Learned estimates of DFT results for possibly hypothetical materials (not first-principles results)

ML-r2SCAN+rVV10 predicts that ordered Sr0.5Ca0.5S (P4/mmm) has an electron effective mass of 0.42 m_0.
ML-DFT-r2SCAN predicts that Zn5As2S10 (C222) has an electron effective mass of 0.72 m_0.
ML-DFT-r2SCAN predicts that KLaF4 (I4_1/amd) has an electron effective mass of 19.7 m_0.
ML-r2SCAN, without spin-orbit coupling, over all directions predicts that Ti2In2Ag4S4O21 (P-1) has an electron effective mass of 10.1 m_0.
ML-DFT-r2SCAN predicts that MgCdSeS (Pna2_1) has an electron effective mass of 0.211 m_0.
ML-DFT-r2SCAN predicts that Cs2TiO(Sb2O7) (R-3) has an electron effective mass of 0.82 m_0.
ML-DFT-r2SCAN gives Gd3Al5O12 (Ia-3d) an electron effective mass of 2.39 m_0.
ML-DFT-r2SCAN gives Cs2K3LiZn3H12 (P312) an electron effective mass of 0.72 m_0.
ML-r2SCAN+U+rVV10 gives CdPbBr4 (C222_1) an electron effective mass of 0.84 m_0.
ML-DFT-r2SCAN gives Sr13Sn6F43 (R3) an electron effective mass of 10.2 m_0.
ML-r2SCAN+rVV10 predicts that MgCd2Cl6 (C2/m) has an electron effective mass of 0.43 m_0.
ML-DFT-r2SCAN gives SrCaUPtS2O13 (P-1) an electron effective mass of 37 m_0.
ML-r2SCAN+rVV10 gives C12H14N2O7S (P-1) an electron effective mass of 7.8 m_0.
ML-r2SCAN+rVV10 gives RbHI (P-4) an electron effective mass of 0.53 m_0.
ML-DFT-r2SCAN gives SrAuSnF7 (Pma2) an electron effective mass of 0.81 m_0.
ML-DFT-r2SCAN gives Ca3Zn6Te4O21 (P4_2nm) an electron effective mass of 0.37 m_0.
ML-r2SCAN+rVV10 gives Rb2CdSnTe4 (I-42m) an electron effective mass of 0.35 m_0.
ML-r2SCAN+rVV10 predicts that CsNaAg2Se2 (P-3m1) has an electron effective mass of 0.120 m_0.
ML-r2SCAN+rVV10 gives C5H8ClN3 (C2/m) an electron effective mass of 4.2 m_0.
ML-DFT-r2SCAN gives AgHg2F5 (C2/m) an electron effective mass of 0.44 m_0.
ML-r2SCAN+U predicts that Mg14ZnCoO16 (Pmmm) has an electron effective mass of 24.5 m_0.
ML-r2SCAN+rVV10 gives Cs2Mg3SiAs4 (C222) an electron effective mass of 0.49 m_0.
ML-DFT-r2SCAN predicts that CaSb6O4(PO4)4 (P-1) has an electron effective mass of 1.82 m_0.
ML-r2SCAN+U gives LiAsSi2O6 (C2/c) an electron effective mass of 2.03 m_0.
ML-r2SCAN, over all directions predicts that Cu4Ge4BiIBr2 (R-3) has an electron effective mass of 0.221 m_0.
ML-r2SCAN+rVV10 gives KRbPa2Se4S2 (P4/mmm) an electron effective mass of 4.1 m_0.
ML-r2SCAN+U gives LiBa4U3O12 (P-1) an electron effective mass of 6.8 m_0.
ML-DFT-r2SCAN predicts that In3PS3 (P2_1) has an electron effective mass of 0.198 m_0.
ML-r2SCAN+U+rVV10 predicts that MgTe2O6F2 (P-3) has an electron effective mass of 0.56 m_0.
ML-r2SCAN+rVV10 gives C6H14Lu2I8N2O4S2 (P21) an electron effective mass of 9.1 m_0.
ML-r2SCAN+U gives Ni2MnO4 (Cmmm) an electron effective mass of 1.22 m_0.
ML-DFT-r2SCAN predicts that Ca3Ti5Se4O21 (P-43m) has an electron effective mass of 4.0 m_0.